Machine-learning estimates, not calculations

Within ML-estimated r2SCAN+rVV10, tetragonal Hf3Si2 (110) grown on tetragonal BaCu2O2 (100) (remark: this method failed a lab check: work of separation) is found to have a work of separation W_sep of 2.99 J/m^2.
P63/mmc Mg(10-10) on Cmcm HfGe2(010) was studied in ML-estimated r2SCAN+rVV10, where its work of separation W_sep equals 1.93 J/m^2.
MAX-phase Ti2AlN (0001) grown on hexagonal SrPd5 (10-10) was studied in ML-estimated r2SCAN+rVV10, where its work of separation W_sep equals 4.98 J/m^2.
Within ML-estimated r2SCAN+rVV10, I4/m Nb5Te4(110) on Fm-3m Cu(110) is found to have a work of separation W_sep of 1.55 J/m^2.
Within ML-estimated r2SCAN+rVV10, tetragonal Hf5Te4 (110) grown on cubic NdSe (100) is found to have a work of separation W_sep of 0.9 J/m^2.
Within ML-estimated r2SCAN+rVV10, tetragonal Mo2B (001) grown on tetragonal Zr3Te (100) is found to have a work of separation W_sep of 3.77 J/m^2.
Within ML-estimated r2SCAN+rVV10, P6/mmm NbAu2(10-10) on I41md NbAs(001) is found to have a work of separation W_sep of 4.68 J/m^2.
Within ML-estimated r2SCAN+rVV10, I4/mmm In(001) on C2/m Y2Si2O7(110) (remark: this method failed a lab check: work of separation) is found to have a work of separation W_sep of 0.54 J/m^2.
Pm-3m LaPd3(100) on Pnma Sr2Sn(001) was studied in ML-estimated r2SCAN+rVV10 (remark: this method failed a lab check: work of separation), where its work of separation W_sep equals 2.21 J/m^2.
tetragonal W5Si3 (101) grown on tetragonal FePd (101) was studied in ML-estimated r2SCAN+rVV10, where its work of separation W_sep equals 3.91 J/m^2.
Within ML-estimated r2SCAN+rVV10, Fd-3m LaNi2(110) on Cmcm TiSi2(010) is found to have a work of separation W_sep of 3.58 J/m^2.
tetragonal VNi3 (001) grown on tetragonal BaTiO3 (100) was studied in ML-estimated r2SCAN+rVV10 (remark: this method failed a lab check: work of separation), where its work of separation W_sep equals 2.67 J/m^2.
hexagonal InN (11-20) grown on orthorhombic BaGeO3 (001) was studied in ML-estimated r2SCAN+rVV10, where its work of separation W_sep equals 0.79 J/m^2.
Within ML-estimated r2SCAN+rVV10, I4/m Ti5Te4(100) on Im-3m Mo(110) is found to have a work of separation W_sep of 1.67 J/m^2.
Within ML-estimated r2SCAN+rVV10, Pm-3m HoTl(110) on C2/m Ni3Sn4(100) is found to have a work of separation W_sep of 2.68 J/m^2.
Within ML-estimated r2SCAN+rVV10, Cd(0001) on AlN(11−20) (wurtzite structure) (remark: this method failed its lab check) is found to have a work of separation W_sep of 0.85 J/m^2.